# Machine-learning estimates for materials that may not exist (not first-principles results)

Q: What does ML-r2SCAN+D3 give for glassy Zn–Ge–As–Te (6 at.% Zn, 15 at.% Ge, 40 at.% As and 39 at.% Te) (remark: a learned potential made the glass)?
A: The per-atom formation energy is 0.0 eV per atom.

Q: What does ML-r2SCAN give for glassy aluminum silicon tantalum oxide (Si/(Al+Si+Ta) = 0.45, Ta/(Al+Si+Ta) = 0.07) (remark: a learned potential made the glass)?
A: The per-atom formation energy is -3.0 eV per atom.

Q: What does ML-r2SCAN give for glassy silicon lanthanum aluminum oxide (La/(Si+La+Al) = 0.34, Al/(Si+La+Al) = 0.3) (remark: a learned potential made the glass)?
A: The per-atom formation energy is -3.3 eV per atom.

Task: estimate the ML-r2SCAN result for amorphous Mg45Al35Sb20 oxide (remark: a learned potential made the glass).
Answer: per-atom formation energy -2.7 eV per atom